{"compound": "VNi2 on AlN(0001)", "method": "ML-r²SCAN with HSE06 band edges", "remark": "this method failed a lab check", "electron Schottky barrier [eV]": 2.9}
{"compound": "TaMoN/InAlP2(001)", "method": "ML-r²SCAN with HSE06 band edges", "remark": "this method failed a lab check", "electron Schottky barrier [eV]": 1.1}
{"compound": "LaNi3/O-terminated diamond(001)", "method": "ML-r²SCAN with HSE06 band edges", "remark": "this method failed a lab check", "electron Schottky barrier [eV]": 3.8}
{"compound": "CaAu5/InGaP2(001)", "method": "ML-r²SCAN with HSE06 band edges", "remark": "this method failed a lab check", "electron Schottky barrier [eV]": 0.7}
{"compound": "Ir2P/ZnO(000-1)", "method": "ML-r²SCAN with HSE06 band edges", "remark": "this method failed a lab check", "electron Schottky barrier [eV]": 0.3}
{"compound": "Er2Pt/diamond(001)", "method": "ML-r²SCAN with HSE06 band edges", "remark": "this method failed a lab check; 4f levels left out", "electron Schottky barrier [eV]": 4.4}
{"compound": "TiIr/GaAs(110)", "method": "ML-r²SCAN with HSE06 band edges", "remark": "this method failed a lab check", "electron Schottky barrier [eV]": 0.5}
{"compound": "Ti5Sn3 on β-Ga2O3(100)", "method": "ML-r²SCAN with HSE06 band edges", "remark": "this method failed a lab check", "electron Schottky barrier [eV]": 0.1}
{"compound": "V5Si3 on ZnO(000-1)", "method": "ML-r²SCAN with HSE06 band edges", "remark": "this method failed a lab check", "electron Schottky barrier [eV]": 0.0}
{"compound": "PdSb2 on BeTe(001)", "method": "ML-r²SCAN with HSE06 band edges", "remark": "this method failed a lab check", "electron Schottky barrier [eV]": 2.0}
{"compound": "Ni2In3/BeTe(110)", "method": "ML-r²SCAN with HSE06 band edges", "remark": "this method failed a lab check", "electron Schottky barrier [eV]": 1.8}
{"compound": "TiNi on Ga2AsP(001)", "method": "ML-r²SCAN with HSE06 band edges", "remark": "this method failed a lab check", "electron Schottky barrier [eV]": 0.9}
{"compound": "Fe2As on AlP(001)", "method": "ML-r²SCAN with HSE06 band edges", "remark": "this method failed a lab check", "electron Schottky barrier [eV]": 0.7}
{"compound": "ZrOs2/AlN(000-1)", "method": "ML-r²SCAN with HSE06 band edges", "remark": "this method failed a lab check", "electron Schottky barrier [eV]": 1.5}
{"compound": "AuIn2/diamond(111)", "method": "ML-r²SCAN with HSE06 band edges", "remark": "this method failed a lab check", "electron Schottky barrier [eV]": 4.1}
{"compound": "BeAu on AlGaN2(0001)", "method": "ML-r²SCAN with HSE06 band edges", "remark": "this method failed a lab check", "electron Schottky barrier [eV]": 1.3}